Q: What does ML-r2SCAN+rVV10 give for an orthorhombic Ag1 Ca2 Ga1 Te4(011) slab (C2221) (from the bulk band edges)?
A: The IP is 5.15 eV.

Task: estimate the ML-hybrid DFT (HSE06) result for a hexagonal Ba4 F6 O1(10-10) slab (P63mc) (from the bulk band edges).
Answer: IP 5.21 eV

Task: estimate the ML-DFT (r2SCAN) result for a triclinic C3H7KN8O4(001) slab (P-1) (from the bulk band edges).
Answer: IP 6.39 eV

Q: What does ML-r2SCAN+rVV10 give for the (001) surface of monoclinic titanium trisulfide (TiS3) (P21/m) (from the bulk band edges)?
A: The IP is 5.61 eV.

Task: estimate the ML-DFT (r2SCAN) result for the (10-12) surface of CaGa12Se19 (P63/mmc) (from the bulk band edges).
Answer: IP 5.89 eV

Q: What does ML-DFT (r2SCAN) give for a rhombohedral H6 O6 Pb1 Tl2(0001) slab (R-3) (from the bulk band edges)?
A: The IP is 5.35 eV.

Task: estimate the ML-hybrid DFT (HSE06) result for the (001) surface of Na2SrNb2O7 (I4/mmm) (from the bulk band edges).
Answer: IP 5.72 eV

Task: estimate the ML-r2SCAN+U result for an orthorhombic ordered Ni2Sn0.5Ge0.5O4(100) slab (Immm) (from the bulk band edges).
Answer: IP 6.72 eV

Q: What does ML-hybrid DFT (HSE06) give for an orthorhombic Ag1 Ba1 Se3 Y1(130) slab (Cmcm) (from the bulk band edges)?
A: The IP is 4.62 eV.

Task: estimate the ML-hybrid DFT (HSE06) result for the (110) surface of Rb2MgZnF6 (Fm-3m) (from the bulk band edges).
Answer: IP 9.56 eV

Task: estimate the ML-hybrid DFT (HSE06) result for an orthorhombic As1 O5 Sb1(001) slab (P212121) (from the bulk band edges).
Answer: IP 10.75 eV

Q: What does ML-r2SCAN+rVV10 give for the (10-10) surface of KZnAs (P63/mmc) (from the bulk band edges)?
A: The IP is 2.95 eV.

Q: What does ML-hybrid DFT (HSE06) give for the (11-1) surface of GePdPb6O10 (P21/c) (from the bulk band edges)?
A: The IP is 5.29 eV.

Q: What does ML-hybrid DFT (HSE06) give for the (100) surface of CsMnF3 (I4/mcm) (from the bulk band edges)?
A: The IP is 5.97 eV.

Q: What does ML-DFT (r2SCAN) give for a hexagonal Cu1 In3 S7 Sr1(10-10) slab (P63) (from the bulk band edges)?
A: The IP is 5.71 eV.

Q: What does ML-hybrid DFT (HSE06) give for a tetragonal B2 Be1 S4(101) slab (I-4) (from the bulk band edges)?
A: The IP is 7.10 eV.